Machine-learning estimates, not calculations

1. hexagonal NbN(10-10) on top of Nb2C(201): ML-r²SCAN+rVV10 interfacial work of separation 3.9 J/m^2
2. HoTe(100) on top of YB2(10-11): ML-r²SCAN+rVV10 interfacial work of separation 1.4 J/m^2
3. P6/mmm YGa2(0001) on Pnma Co2Si(001): ML-r²SCAN+rVV10 interfacial work of separation 3.6 J/m^2
4. RuO2(100) on top of Ni2Si(001): ML-r²SCAN+rVV10 interfacial work of separation 2.8 J/m^2
5. R32 Ni3Se2(01-12) on Pm-3n Nb3Sn(110): ML-r²SCAN+rVV10 interfacial work of separation 3.4 J/m^2
6. I4/mcm Nb5Ge3(211) on R-3m YOF(01-12): ML-r²SCAN+rVV10 (remark: this method failed a lab check: work of separation) interfacial work of separation 1.3 J/m^2
7. P63/mcm Zr5Al3C(10-10) on P63/mmc Be(10-11): ML-r²SCAN+rVV10 interfacial work of separation 3.1 J/m^2
8. SiGe(110) on top of GdScO3(001): ML-r²SCAN+rVV10 interfacial work of separation 2 J/m^2
9. RuP2(010) on top of Ba3MgNb2O9(0001): ML-r²SCAN+rVV10 interfacial work of separation 0.6 J/m^2
10. SnSe2(0001) on top of LiBr(100): ML-r²SCAN+rVV10 interfacial work of separation 0.2 J/m^2
11. I4/mmm Pt2Si(112) on Cmcm ZrGe2(021): ML-r²SCAN+rVV10 interfacial work of separation 2.3 J/m^2
12. Li(110)–SrMoO3(110) interface: ML-r²SCAN+rVV10 (remark: this method has passed no lab check, and failed one on pairs that react) interfacial work of separation 1.6 J/m^2
13. body-centered cubic W(110) on top of ZnSb2O6(100): ML-r²SCAN+rVV10 (remark: this method failed a lab check: work of separation) interfacial work of separation 4.1 J/m^2
14. NaTmS2(0001) on top of hexagonal CdSe(11-20): ML-r²SCAN+rVV10 interfacial work of separation 0.4 J/m^2
15. β-Co(111) on top of Mo3Ge(100): ML-r²SCAN+rVV10 interfacial work of separation 4.1 J/m^2
16. P4/nmm PrOI(001) on F-43m BeSe(100): ML-r²SCAN+rVV10 interfacial work of separation 0.2 J/m^2